Estimated by a model fitted to DFT

When a complex of Sc substituting for Hf and B at a site normally held by Hf at nearest-neighbour separation in m-HfO2 is calculated with ML-estimated HSE06, the binding energy (attraction positive) for B_Hf(+1) + Sc_Hf(-1) → B_Hf–Sc_Hf(0) is 1.04 eV.

When an interstitial Na atom with interstitial Ni as its nearest neighbour in 4H-SiC is calculated with estimated HSE06, the binding energy at E_F = the conduction band's bottom is 0.86 eV.

We ran ML-predicted HSE06 on an interstitial O atom and substitutional Zn on the Ga site side by side in InGaZnO4 (space group P2/m) (an ordered alloy) and found that its neutral-state association energy is 0.85 eV.

We ran surrogate HSE06 on a nearest-neighbor pair of a Mn atom at an interstitial site and Bi replacing a Si atom in diamond cubic Si and found that its Fermi-level-dependent binding energy at the conduction band's bottom is 0.44 eV.

We ran ML-predicted HSE06 on a nearest-neighbor pair of interstitial Li and a Se_O substitution in α-Al2O3 (space group R-3c) and found that its binding energy (positive if they attract) (Fermi level at the valence band's top) is -0.79 eV.

When the Fe_i-Ga_i complex in wurtzite GaN is calculated with ML-estimated HSE06, the complex binding energy for total charge +1 is 0.83 eV.

When Zr occupying one Si site next to a single N interstitial in α-quartz SiO2 (space group P3221) is calculated with estimated HSE06, the binding energy (positive if they attract) (Zr_Si(0) + N_i(+2) → Zr_Si–N_i(+2)) is 0.59 eV.

We ran ML-HSE06 on F on O's site next to W on Zr's site in monoclinic ZrO2 and found that its binding energy (attraction positive) for F_O(+1) + W_Zr(+2) → F_O–W_Zr(+3) is -0.38 eV.

When the As-on-Al substitution adjacent to Hf on the Al sublattice in wurtzite AlN (space group P63mc) is calculated with surrogate HSE06, the binding energy (positive if they attract) (As_Al(-2) + Hf_Al(+1) → As_Al–Hf_Al(-1)) is 1.89 eV.

When a S_O substitution next to a S_O substitution in bixbyite In2O3 is calculated with estimated HSE06, the pair binding energy (S_O(+2) + S_O(+2) → S_O–S_O(+4)) is -0.2 eV.

We ran estimated HSE06 on Re at a site normally held by Mo next to Nb at a site normally held by Mo in 2H-MoS2 and found that its energy released by the reaction Nb_Mo(-1) + Re_Mo(+1) → Nb_Mo–Re_Mo(0) is 0.35 eV.

When F at a site normally held by O immediately neighbouring the Co interstitial in Hf0.5Zr0.5O2 in hafnia's polar orthorhombic form, with Hf and Zr in alternate (001) planes is calculated with ML-estimated HSE06, the charge-neutral pair binding energy is 0.75 eV.